* orthorhombic C5H5SeO4S (space group Amm2, no. 38): ML-r2SCAN+rVV10 m_e* 3.7 m_e
* hexagonal CuInP2O8 (space group P-6, no. 174): ML-r2SCAN+U m_e* 5.8 m_e
* orthorhombic CeTa2O9As (space group Pbcm, no. 57): ML-DFT (r2SCAN) m_e* 1.56 m_e
* orthorhombic Os2In4RbCsBr16 (space group Pmm2, no. 25): ML-r2SCAN+rVV10 m_e* 2.8 m_e
* monoclinic ZnRb2AsH (space group P21/m, no. 11): ML-r2SCAN+rVV10 m_e* 0.38 m_e
* SrLu2O4 (space group Pnma): ML-DFT (r2SCAN) m_e* 0.67 m_e
* Sc4Po5Sb6Se10 (space group C2/m): ML-r2SCAN+rVV10, without spin-orbit coupling, over all directions m_e* 0.245 m_e
* monoclinic Li2Rb3CsF6 (space group C2/m, no. 12): ML-DFT (r2SCAN) m_e* 0.53 m_e
* Al3Sn2F17 (space group Cm): ML-DFT (r2SCAN) m_e* 0.79 m_e
* tetragonal Cd21K6Te22Se2 (space group P4/mmm, no. 123): ML-r2SCAN+rVV10 m_e* 0.185 m_e
* monoclinic HfMgH2CO6 (space group C2, no. 5): ML-r2SCAN+rVV10 m_e* 3.2 m_e
* monoclinic CoMgCl4 (space group P2/m, no. 10): ML-r2SCAN+U+rVV10 m_e* 26.7 m_e
* Na2TlSr2Br7 (space group Imm2): ML-r2SCAN+rVV10 m_e* 0.96 m_e
* hexagonal CaBa2I6 (space group P-62m, no. 189): ML-r2SCAN+rVV10 m_e* 0.68 m_e
* Sr3Bi2Al2O3 (space group P-62c): ML-DFT (r2SCAN) m_e* 0.28 m_e
* BaSnCl4 (space group C2/m): ML-r2SCAN+rVV10 m_e* 0.72 m_e
* Mn5Be5Sn2Pb3O25 (space group P-1): ML-r2SCAN+U m_e* 1.79 m_e
* monoclinic ZnCa3Ge5O14 (space group P2/c, no. 13): ML-DFT (r2SCAN) m_e* 0.41 m_e
* trigonal KSO3Na (space group P-3m1, no. 164): ML-DFT (r2SCAN) m_e* 1.76 m_e
* orthorhombic Mn2VO5H (space group Pnma, no. 62): ML-r2SCAN+U m_e* 9.3 m_e
* trigonal Cr4Pu2Na6Se9S3 (space group P3m1, no. 156): ML-r2SCAN+rVV10 m_e* 2.30 m_e
* monoclinic AlIn2MnS6 (space group P21/c, no. 14): ML-r2SCAN, without spin-orbit coupling, over all directions m_e* 2.38 m_e
* hexagonal NaRbKI3 (space group P63mc, no. 186): ML-r2SCAN+rVV10 m_e* 0.36 m_e
* BaSbF5 (space group Pbcm): ML-DFT (r2SCAN) m_e* 1.00 m_e